Task: estimate the ML-DFT-r2SCAN result for LiHf3N4 (I4/mmm, #139).
Answer: predicted band gap 0.0 eV

Q: What does ML-DFT-r2SCAN give for Ba2LaMg4Zn3CrO13 (P-1, #2)?
A: The predicted band gap is 0.4 eV.

Task: estimate the ML-DFT-r2SCAN result for ZrTa2P (Cmcm, #63).
Answer: predicted band gap 0.0 eV

Q: What does ML-r2SCAN+rVV10 give for CsCoGaRuO6 (C2221, #20)?
A: The predicted band gap is 0.8 eV.